Estimates for ideal, clean interfaces

ML-estimated r2SCAN+rVV10 predicts that P21/c MoO2(10-1) on C2/m Al2O3(100) (remark: this method failed a lab check: work of separation) has a work of separation (WoS) of 0.94 J/m^2. ML-estimated r2SCAN+rVV10 predicts that calcium hexaboride-structured LaB6(111) covered by W(110) (remark: this method has passed no lab check, and failed one on pairs that react) has an interfacial cleavage energy of 3.39 J/m^2. ML-estimated r2SCAN+rVV10 predicts that face-centered cubic Ag(110) deposited on hexagonal ScB2(11-20) has a work of separation (WoS) of 2.24 J/m^2. ML-estimated r2SCAN+rVV10 predicts that zinc-blende ZnTe(111)B deposited on cubic CuI(111)A has a work of separation (WoS) of 0.71 J/m^2. ML-estimated r2SCAN+rVV10 gives TaN(110) (rock salt type) covered by Al3Sc(111) (remark: this method has passed no lab check, and failed one on pairs that react) an interfacial cleavage energy of 3.29 J/m^2. ML-estimated r2SCAN+rVV10 gives L12 ThRh3(111) deposited on rhombohedral Bi(0001) a work of separation (WoS) of 2.26 J/m^2. ML-estimated r2SCAN+rVV10 gives P-62m CaAgAs(10-10) on F-43m ZnTe(111)B a work of separation (WoS) of 1.03 J/m^2. ML-estimated r2SCAN+rVV10 gives tetragonal YSi2(101) deposited on orthorhombic ZrGe2(010) a work of separation (WoS) of 2.43 J/m^2. ML-estimated r2SCAN+rVV10 predicts that Pm-3m FeRh(110) on Im-3m Mo(111) has a work of separation (WoS) of 4.14 J/m^2. ML-estimated r2SCAN+rVV10 predicts that tetragonal HfH2(112) deposited on hexagonal Hf(10-10) has a work of separation (WoS) of 3.89 J/m^2. ML-estimated r2SCAN+rVV10 predicts that Pnnm PtGe2(010) on Fm-3m Ir(100) has a work of separation (WoS) of 3.81 J/m^2. ML-estimated r2SCAN+rVV10 gives tetragonal Zr3Si(110) deposited on hexagonal Ta2AlC(0001) a work of separation (WoS) of 4.56 J/m^2.